According to ML-DFT-r2SCAN, Nb3Cr4PO16 (space group P-1) has a bulk modulus of 207 GPa.